Machine-learning estimates, not calculations

orthorhombic TiGe2(010) on monoclinic As2Se3(010)
functional: ML-r2SCAN+rVV10
remark: this method failed a lab check: work of separation
work of separation: 0.5 J/m²

cubic NiSi2(110) on trigonal MgBr2(0001)
functional: ML-r2SCAN+rVV10
remark: this method failed a lab check: work of separation
work of separation: 0.2 J/m²

cubic YPd3(110) on tetragonal CdGeAs2(100)
functional: ML-r2SCAN+rVV10
remark: this method failed a lab check: work of separation
work of separation: 2.4 J/m²

tetragonal RuO2(110) on cubic Pd(111)
functional: ML-r2SCAN+rVV10
work of separation: 1.8 J/m²

hexagonal WS2(0001) on trigonal MgI2(0001)
functional: ML-r2SCAN+rVV10
work of separation: 0.2 J/m²

P6/mmm LaCu2(10-11) on Pm-3m LaMg(110)
functional: ML-r2SCAN+rVV10
work of separation: 1.8 J/m²

monoclinic ZnAs2(100) on tetragonal BiOCl(001)
functional: ML-r2SCAN+rVV10
work of separation: 0.3 J/m²

trigonal Tm2O2S(0001) on cubic Rb2PbCl6(111)
functional: ML-r2SCAN+rVV10
work of separation: 0.4 J/m²

cubic Cs(110) on hexagonal ThIr5(11-21)
functional: ML-r2SCAN+rVV10
work of separation: 1.2 J/m²

Nb(110) on Hf-ended HfB2(0001) (aluminium diboride structure)
functional: ML-r2SCAN+rVV10
remark: this method has passed no lab check, and failed one on pairs that react
work of separation: 4.7 J/m²

cubic TiW(110) [bcc (110)] on orthorhombic TlI(001)
functional: ML-r2SCAN+rVV10
remark: this method failed a lab check: work of separation
work of separation: 1.4 J/m²

cubic Al(110) on orthorhombic YGe3(010)
functional: ML-r2SCAN+rVV10
work of separation: 2.2 J/m²

P42/nmc HfO2(001) on Fm-3m NaI(100)
functional: ML-r2SCAN+rVV10
work of separation: 0.3 J/m²

cubic ZrW2(110) on orthorhombic La2TiO5(001)
functional: ML-r2SCAN+rVV10
remark: this method failed a lab check: work of separation
work of separation: 2.3 J/m²

trigonal BaMg2Sb2(0001) on cubic CdS(111)B
functional: ML-r2SCAN+rVV10
work of separation: 1 J/m²

film of Ta(110) on RuSi(110)
functional: ML-r2SCAN+rVV10
remark: this method has passed no lab check, and failed one on pairs that react
work of separation: 4.6 J/m²

film of Ta(110) on C49-structured TiSi2(010)
functional: ML-r2SCAN+rVV10
remark: this method has passed no lab check, and failed one on pairs that react
work of separation: 4.3 J/m²

P-3m1 Sb2Te(0001) on Pnma BaBr2(001)
functional: ML-r2SCAN+rVV10
remark: this method failed a lab check: work of separation
work of separation: 0.2 J/m²

Fd-3m Si(110) on P21/c LaTaO4(100)
functional: ML-r2SCAN+rVV10
work of separation: 1.3 J/m²

tetragonal Pd4Se(100) on hexagonal Hf2S(0001)
functional: ML-r2SCAN+rVV10
work of separation: 5 J/m²

cubic Mo3Ga(100) on tetragonal AuI(001)
functional: ML-r2SCAN+rVV10
remark: this method failed a lab check: work of separation
work of separation: 1.7 J/m²

Pm-3m HfRu(100) on Pbca ZnSb(010)
functional: ML-r2SCAN+rVV10
remark: this method failed a lab check: work of separation
work of separation: 3 J/m²

F-43m ZnSe(110) on P21/c Ba3As14(010)
functional: ML-r2SCAN+rVV10
work of separation: 0.5 J/m²

hexagonal Re(10-10) on orthorhombic InGaN2(010) [wurtzite (10-10)]
functional: ML-r2SCAN+rVV10
remark: this method failed a lab check: work of separation
work of separation: 2.9 J/m²